Estimates for ideal, clean interfaces

TiN(001) on HfSi(210) (FeB structure) by estimated r²SCAN+rVV10 (remark: this method has passed no lab check, and failed one on pairs that react) => work of separation 1.73 J/m²
Al(111) coating on Pd2Si(11−21) (Fe2P structure) by estimated r²SCAN+rVV10 (remark: this method has passed no lab check, and failed one on pairs that react) => work of separation 2.7 J/m²